Estimates, from a fitted model

Columns: ML-estimated refractive index; ML-estimated band gap [eV]
K4Ru2Cl10O: 2.12 1.27
H2Na4O6S: 1.47 6.08
Cs2Ba2(SO4)3: 1.59 7.28
NaTbH4Cl4O2: 1.65 6.32
Pr2Tc2O6.3Se0.7: 2.59 1.18
Ca4SmFe3O10: 2.15 2.19
AsCaCdF: 2.89 1.86
F6InK2Na: 1.38 7.45
CoH4Na2O10S2: 1.55 4.06
CrH6NaZn (P42/mnm, no. 136): 2.03 2.70
CoH5CNO2F2: 1.53 3.99
P21/c BeAlGeO4(OH): 1.71 6.39
Tm2Zn0.06Cu1.94O5: 2.09 2.35
CsHoO2: 1.93 4.71
Fe2O12W3: 1.98 2.43
Cl10H12KMn3N3: 1.64 4.76
BBrH4Na2O4: 1.55 5.86
Al3CdLiO6: 1.74 5.13
Li6NiO16S4: 1.55 4.74
Br3CoRb: 1.82 2.90
Mg2Se: 2.40 2.01
Ca6HgNb6O22: 2.16 3.75
AsF3: 1.47 6.23
CdCeHSe2 (C2/m, no. 12): 2.66 1.53